Output of a DFT surrogate for possibly hypothetical materials (not calculations).

Task: estimate the ML-DFT (r2SCAN) result for a-(La₂O₃)₀.₅₁₃(Ta₂O₅)₀.₁₆₈(SiO₂)₀.₂₁₈(TiO₂)₀.₁₀₁ (remark: a learned potential made the glass).
Answer: ΔEf -3.4 eV per atom

Task: estimate the ML-DFT (r2SCAN) result for AuBi₈Ir₃ (R3̄).
Answer: predicted E_gap 0.0 eV